These calculated values have been blurred a little, so none is exact

1. HfZrO4 [Pc], nearest-neighbor pair of Y in place of one Hf atom and substitutional C on the O sublattice, an ordered alloy: approximate HSE06 binding energy (positive if they attract) (between neutral defects) 2.8 eV
2. monoclinic Ga2O3, V_O defect paired with an empty O lattice site at nearest-neighbour distance: approximate HSE06 (remark: v_O–v_O(+4) has rearranged away from the named sites) binding energy (positive if they attract) (v_O(+2) + v_O(+2) → v_O–v_O(+4)) -0.89 eV
3. wurtzite GaN [P63mc], Li at a Ga site paired with Zn in place of one Ga atom: approximate HSE06 (remark: the host may rearrange around Li_Ga–Zn_Ga(0)) defect-pair binding energy for Li_Ga(0) + Zn_Ga(0) → Li_Ga–Zn_Ga(0) 0.83 eV
4. α-quartz SiO2, nearest-neighbour pair of C occupying one O site and interstitial K: approximate HSE06 association energy for C_O(0) + K_i(+1) → C_O–K_i(+1) -0.02 eV
5. monoclinic HfO2, 1NN complex of a vacancy left by a missing O atom with a vacant Hf site: approximate HSE06 (remark: the host may rearrange around v_Hf–v_O(0); the host may rearrange around v_Hf(0)) E_B (neutral) 6.4 eV
6. α-Al2O3, C-on-O substitution paired with a vacancy on the O sublattice at nearest-neighbour distance: approximate HSE06 (remark: C_O–v_O(+4) may not be converged) reaction energy gain for C_O(+2) + v_O(+2) → C_O–v_O(+4) 0.06 eV